Formula	Space group	System	Theory	Remark	Result
Ag2 Eu3 I18 Na3 Rb4	#38	-	ML-r2SCAN+rVV10	-	plasma frequency ω_p 0.59 eV
a-SeS (atomic ratio Se:S = 78:22)	-	-	ML-r2SCAN+D3	a learned potential made the glass	formation energy per atom (ΔE_f) 0.08 eV atom⁻¹
palmierite (K2Pb(SO4)2)	-	F dopant on an O site (F_O), optimal growth conditions for forming the defect	ML-r2SCAN with HSE06 band edges	further charges may be stable	formation energy with the Fermi level at midgap 1.05 eV
In1 Rh3 Sn1	#166	-	ML-DFT-r2SCAN	-	predicted E_g 0.00 eV
(0 0 1)-oriented Ag4 Gd1 Zn1 surface	#57	-	ML-DFT-r2SCAN	-	surface formation energy 1.04 J/m²
Ba2 Pa1 Rb1 S5	#71	-	ML-r2SCAN+rVV10	-	effective hole mass 1.30 m0
Ge	#64	dilute Si impurity	ML-r2SCAN+rVV10	-	heat of solution ΔH_sol from the pure element 0.40 eV
O4 Sn3	#14	T = 300 K	ML-r2SCAN+rVV10	-	monoisotopic lattice thermal conductivity 9.1 W/(m·K)
(0 0 1)-oriented Cd1 Gd1 Ni2 surface	#51	-	ML-DFT-r2SCAN	-	DFT-r2SCAN adsorption energy of atomic oxygen -1.82 eV
Fm-3m MgO(100) on Fm-3m LaP(100)	-	-	ML-r2SCAN+rVV10 with HSE06 band edges	-	E_v(film) - E_v(substrate) -2.95 eV
Ag1 Cu1 Ge2 S2 Se2	#5	-	ML-r2SCAN+rVV10	without LO-TO splitting	highest optical phonon frequency at Γ 356 cm⁻¹
CaLaGe2	Amm2	(001) surface	ML-DFT-r2SCAN	-	surface formation energy 0.62 J/m²
Al1 O5 P1 Zn1	#14	T = 300 K	ML-DFT-r2SCAN	-	monoisotopic lattice thermal conductivity 3.6 W/(m·K)
As2 Se3	#12	C dopant on an As site (C_As)	ML-DD-RSH-CAM	further charges may be stable	E(1+/0) - E_VBM 0.26 eV
Ca1 Cl2	#72	vacant Cl site (Va_Cl)	ML-DD-RSH-CAM	further charges may be stable	E(1+/0) - E_VBM 6.27 eV
Ba3AlP3	Pnma	(101) surface, from the bulk band edges	ML-r2SCAN+rVV10	-	ionization potential 2.34 eV
(02-21)-oriented Co1 O6 Rh3 surface	#146	from the bulk band edges	ML-DFT-HSE06	-	ionization potential 6.51 eV
a-AlSe (atomic ratio Al:Se = 13:87)	-	-	ML-r2SCAN+rVV10	a learned potential made the glass	elastic modulus (E) 14.7 GPa
N4 O1 Ti5	#71	neutral vacant N site (Va_N), under nitrogen-rich conditions	ML-DFT-r2SCAN	-	E_form 2.90 eV
LaBi2O4I	P4/mmm	-	ML-DFT-HSE06	-	predicted E_g 2.03 eV
a-TiZrB (atomic ratio Ti:Zr:B = 28:17:55)	-	-	ML-DFT-r2SCAN	a learned potential made the glass; the modulus is about 15% above a fully relaxed glass's	elastic modulus (E) 224 GPa
Ga6 Hf1 In1 Ni8	#221	-	ML-r2SCAN+rVV10	-	formation energy from the elements -0.36 eV atom⁻¹
Fe2 Si1 Ti1	#225	Ga dopant on a Si site (Ga_Si), optimal growth conditions for forming the defect	ML-r2SCAN with HSE06 band edges	further charges may be stable	formation energy with the Fermi level at midgap -0.07 eV
Ti2CrZn6	C2/m	(31-1) surface	ML-RPBE	-	DFT-RPBE adsorption energy E_ads of N -1.47 eV